Rough figures, taken from calculations and perturbed at random.

In approximate PBE0, the binding energy (positive if they attract) (C_O(+6) + Sc_Zr(-1) → C_O–Sc_Zr(+5)) associated with the C-Sc pair (C_O–Sc_Zr) in monoclinic ZrO2 (#14) (remark: C_O(+6) may not be converged) is about 1.87 eV.
The approximate HSE06 binding energy (positive if they attract) (Fermi level at the valence band's top) for the Ge-O pair (Ge_Si–O_i) in beta-Si3N4 is about -0.20 eV.
Approximate HSE06 predicts the metastable transition level below conduction band (+1/0) for Ge on Zr's site next to N on O's site in monoclinic ZrO2 (P21/c) to be 2.46 eV.
The vacancy formation energy for Co migration by the vacancy mechanism in W (Im-3m, bcc, on W's site, paired with a vacancy of W), according to approximate r2SCAN, is 3.61 eV.
Within the approximate r2SCAN approximation, the segregation energy at the deepest site for Ca in Al at 550 K takes the value -1.8 eV.
The approximate r2SCAN with hybrid band edges prediction for the hole barrier of the interface between a-SiO1.71N0.19 and single-layer MoS2 (remark: a learned potential made the glass; this method failed its lab check) is about 3.0 eV.
Our approximate r2SCAN estimate of the binding energy (positive if they attract) (Ga_Al(0) + Mg_Al(-1) → Ga_Al–Mg_Al(-1)) for the Ga-Mg pair (Ga_Al–Mg_Al) in AlN is 0.0 eV.
